These calculated values have been blurred a little, so none is exact

Task: estimate the approximate r2SCAN result for S on interstitial sites in charge state -2 in rhombohedral YOF (remark: In r2SCAN a form with the displaced host atom further from the guest, or the host further rearranged, lies up to 0.2 eV below the lowest compact form).
Answer: migration enthalpy (within the (0 0 1) plane) 0.95 eV

Q: What does approximate HSE06 give for interstitial S atoms carrying total charge -2 in Y3Al5O12 (space group Ia-3d) (garnet) (remark: r2SCAN's barrier changed by +0.52 eV from the smaller supercell to the larger, so it may not be converged in the cell's size; In r2SCAN a form with the displaced host atom further from the guest, or the host further rearranged, lies up to 0.4 eV below the lowest compact form)?
A: The activation energy for migration (along [1 -1 -1]) is 2.11 eV.

Q: What does approximate r2SCAN give for the +6 state of the interstitial W atom in Y2O3 (bixbyite) (remark: In r2SCAN a form with the displaced host atom further from the guest, or the host further rearranged, lies up to 0.9 eV below the lowest compact form)?
A: The hopping barrier for long-range diffusion (in all three dimensions) is 2.19 eV.

Q: What does approximate r2SCAN give for Sn(i) in charge state +4 in Al2O3 (θ-phase) (remark: r2SCAN's barrier changed by +0.51 eV from the smaller supercell to the larger, so it may not be converged in the cell's size; In r2SCAN a form with the displaced host atom further from the guest, or the host further rearranged, lies up to 0.4 eV below the lowest compact form; The r2SCAN search in 100 sites also met a path whose top is at only about 1.6 eV)?
A: The energy barrier for diffusion (excluding formation) (along [0 0 1]) is 2.1 eV.

Q: What does approximate r2SCAN give for Na atom at an interstitial site in the +1 charge state in GaSb (space group F-43m) (zinc-blende)?
A: The migration enthalpy (in all three dimensions) is 0.67 eV.

Q: What does approximate r2SCAN give for Ru_Ti–V_Ti pair in TiN (rock-salt) (remark: The lowest form has the vacancy as far from the guest as the definition allows, so they may repel, and be kept together only by the definition)?
A: The kinetic barrier to long-range diffusion (in all three dimensions) is 3.92 eV.

Task: estimate the approximate r2SCAN result for Cl interstitial in charge state -1 in 3C-SiC (remark: At the lowest form or the saddle a carrier is only weakly bound, and spreads over much of the supercell).
Answer: activation energy for migration (in all three dimensions) 1.25 eV

Task: estimate the approximate r2SCAN result for interstitially diffusing Fe [0] in Si (space group Fd-3m) (diamond-cubic, unpaired electrons: 2).
Answer: migration barrier (in all three dimensions) 0.77 eV

Q: What does approximate HSE06 give for migration of interstitial Ge in MoS2 (space group P63/mmc) (bulk 2H, charge +2) (remark: r2SCAN's barrier changed by -0.16 eV from the smaller supercell to the larger, so it may not be converged in the cell's size)?
A: The rate-limiting migration barrier (within the (0 0 1) plane) is 1.42 eV.

Q: What does approximate HSE06 give for Ti migration by the interstitial mechanism in WSe2 (space group P63/mmc) (bulk 2H, charge +1, unpaired electrons: 3)?
A: The diffusion barrier (within the (0 0 1) plane) is 0.62 eV.

Task: estimate the approximate r2SCAN result for Cu_i^+1 in bulk 2H-WS2.
Answer: rate-limiting migration barrier (within the (0 0 1) plane) 0.07 eV

Task: estimate the approximate r2SCAN result for As migration by the interstitial mechanism in SrTiO3 (space group I4/mcm) (tetragonal, charge +3) (remark: At the highest saddle the closed shell isn't the lowest electronic state).
Answer: rate-limiting migration barrier (in all three dimensions) 1.97 eV

Q: What does approximate HSE06 give for migration of interstitial Ti in La2O3 (space group P-3m1) (hexagonal, charge +4) (remark: The lowest form's or the saddle's largest moves, in the smaller cell and then in HSE06, add up to over 0.8 Å, so HSE06's value is less sure)?
A: The energy barrier for diffusion (excluding formation) (within the (0 0 1) plane) is 0.89 eV.